Estimates, from a fitted model

ML-estimated band gap energy [electron volts]:
As2BeCa2: 1.49
Ge0.1Pb0.78Se0.9S0.22: 0.87
CaK2P2S6: 3.75
B2CaGd3Nb3O16: 4.15
AgCl0.94F0.06: 3.17
Ba9CsF25SeSr4: 7.10
K0.92Na0.08NdPdO3: 1.63
Cs0.75Na0.25NbSe2O7: 3.89
CsHgSbS3: 2.30
cubic BiHfIr (F-43m, No. 216): 0.60
Bi16Cd3Li2O28: 2.77
NdNbCu2O6: 2.08
Ba0.03Pb0.97Se: 0.26
Bi1.26Sb0.74Se2S: 0.67
AsIrP: 1.03
K0.97Cs0.03YGeSe4: 2.25
Sn0.96N0.04O2: 3.85
K2FeSi0.06Ge2.94Se8: 1.84
Li2SnBr5.55Cl0.45: 2.85
monoclinic O6SiW2 (P2_1/c, No. 14): 1.17
NaNdSiTe4: 1.51
Ba3.92Sr0.08NaSb3O12: 3.79
Ge0.08Si0.92O2: 7.89
triclinic V0.96Cr0.04Zn2BiO6 (P-1, No. 2): 2.39